Within ML-r2SCAN+rVV10 with HSE06 band edges, LuVO4(100) covered by MgCl2(0001) is found to have a barrier height for holes going from the film to the substrate of -0.35 eV.